Machine-learning estimates, not calculations

cubic YMg(110) covered by face-centered cubic Ag(111) by estimated r2SCAN+rVV10 => work of separation 2.2 J/m²
tetragonal TiAl(101) covered by orthorhombic Ta3S2(010) by estimated r2SCAN+rVV10 => work of separation 1.64 J/m²
rhombohedral TlBiTe2(0001) covered by oP10-CrB4(001) by estimated r2SCAN+rVV10 (remark: this method failed a lab check: work of separation) => work of separation 0.96 J/m²
cubic SrMg(110) covered by hexagonal Hf(10-11) by estimated r2SCAN+rVV10 => work of separation 1.92 J/m²
monoclinic Ni3Sn4(100) covered by hexagonal MoC(11-20) by estimated r2SCAN+rVV10 => work of separation 4.21 J/m²
Ti(0001) on Al-ended Ta2AlC(0001) (211 MAX structure) by estimated r2SCAN+rVV10 (remark: this method has passed no lab check, and failed one on pairs that react) => work of separation 3.91 J/m²
Sr(001)/Mo2N(100) (anti-anatase structure) stack by estimated r2SCAN+rVV10 (remark: this method has passed no lab check, and failed one on pairs that react) => work of separation 1.5 J/m²
orthorhombic RuB2(110) covered by cubic MgAu(110) by estimated r2SCAN+rVV10 => work of separation 2.74 J/m²
orthorhombic BiTi8O7(010) covered by tetragonal MnAl(001) by estimated r2SCAN+rVV10 => work of separation 2.42 J/m²
orthorhombic SrCaSi(100) covered by orthorhombic Sr2Si(100) by estimated r2SCAN+rVV10 => work of separation 1.47 J/m²
tetragonal SnO2(110) covered by trigonal MgAl2C2(10-11) by estimated r2SCAN+rVV10 => work of separation 1.73 J/m²
hexagonal MgB2(10-10) covered by hexagonal TaB2(0001) by estimated r2SCAN+rVV10 => work of separation 5.55 J/m²
Im-3m Nb(100) on I41/amd In2S3(001) by estimated r2SCAN+rVV10 (remark: this method failed a lab check: work of separation) => work of separation 3.31 J/m²
Au(111)/Sn-terminated Ti2SnC(0001) (211 MAX structure) stack by estimated r2SCAN+rVV10 (remark: this method has passed no lab check, and failed one on pairs that react) => work of separation 1.74 J/m²
β-WP2(010) covered by tetragonal NbTe4(100) by estimated r2SCAN+rVV10 => work of separation 0.4 J/m²
tetragonal NbPd3(112) covered by hexagonal Ti2InN(0001) by estimated r2SCAN+rVV10 => work of separation 4.7 J/m²